# Surrogate-model predictions for known or invented materials (not calculations)

## SrTm2CuO5 (Pnma)
ML-r²SCAN results
elastic constant (C44): 70.8 GPa

## Sc5In2 (Ibam)
ML-r²SCAN results
elastic constant (C44): 40.9 GPa

## Zr7GeF32 (Pca21)
ML-r²SCAN+rVV10 results
elastic constant (C44): 44.9 GPa

## ScBaZn2 (Fm-3m)
ML-r²SCAN results
elastic constant (C44): 31.5 GPa

## MgV3Rh4 (Pmmm)
ML-r²SCAN results
elastic constant (C44): 102.3 GPa

## CrMnIrIn (F-43m)
ML-r²SCAN results
elastic constant (C44): 105.1 GPa

## Rb6Mg5Ni3Sn2P12 (P-1)
ML-r²SCAN+rVV10 results
elastic constant (C44): 20.1 GPa

## Ba2V26IrPbO38 (Fm-3m)
ML-r²SCAN results
elastic constant (C44): 88.1 GPa

## Li3US4 (I4/mmm)
ML-r²SCAN results
elastic constant (C44): 26.0 GPa

## C11H13VN5O4 (P-1)
ML-r²SCAN+rVV10 results
elastic constant (C44): 8.8 GPa

## Ir8Ta (I4/mmm)
ML-r²SCAN results
elastic constant (C44): 237.6 GPa

## Hf4NiIr3 (I4/mmm)
ML-r²SCAN results
elastic constant (C44): 65.8 GPa

## Ca2Ir3In (R-3m)
ML-r²SCAN results
elastic constant (C44): 46.5 GPa

## Cr2Cu4Ni2Rh (Fmmm)
ML-r²SCAN results
elastic constant (C44): 106.5 GPa

## HfRuGa (P-62m)
ML-r²SCAN results
elastic constant (C44): 103.4 GPa

## SnH (Fm-3m)
ML-r²SCAN results
elastic constant (C44): 15.4 GPa

## Mo2Pd5Y (Amm2)
ML-r²SCAN results
elastic constant (C44): 58.4 GPa

## Y2AgNi3Ga4 (P-4m2)
ML-r²SCAN results
elastic constant (C44): 44.8 GPa

## Ca3Mg4SiAgRh (Cm)
ML-r²SCAN results
elastic constant (C44): 30.7 GPa

## Pt5Ti2Mg (I4/mmm)
ML-r²SCAN results
elastic constant (C44): 111.3 GPa

## CaIr4Ge2 (P42/mnm)
ML-r²SCAN results
elastic constant (C44): 92.2 GPa

## V3ScRu (C2/m)
ML-r²SCAN results
elastic constant (C44): 66.4 GPa

## Sc2PTe (R-3m)
ML-r²SCAN results
elastic constant (C44): 67.3 GPa

## Cu2Au3Ga (Cmmm)
ML-r²SCAN results
elastic constant (C44): 45.5 GPa

## Sc4RuBi (C2/c)
ML-r²SCAN results
elastic constant (C44): 26.2 GPa

## Y2Zn3Si (Fmmm)
ML-r²SCAN results
elastic constant (C44): 61.2 GPa

## AgBi5S8 (F-43m)
ML-r²SCAN results
elastic constant (C44): 7.7 GPa

## MgB2Br8 (P21/c)
ML-r²SCAN results
elastic constant (C44): 5.6 GPa

## Y3ZnNiSn6 (P3m1)
ML-r²SCAN results
elastic constant (C44): 33.9 GPa

## BOs2Ge2 (I4/mmm)
ML-r²SCAN results
elastic constant (C44): 85.7 GPa

## NaSrB3S6 (Cc)
ML-r²SCAN results
elastic constant (C44): 6.2 GPa

## Ba2Sr5Bi3P2 (I4/mmm)
ML-r²SCAN+rVV10 results
elastic constant (C44): 10.5 GPa